| compound | space group | theory | predicted electronic band gap [eV] |
|---|---|---|---|
| KScSnO4 | No. 6 | ML-G0W0 with spin-orbit coupling | 5.37 |
| Ac39H31NO4S | P1 | ML-hybrid DFT (HSE06) | 0.00 |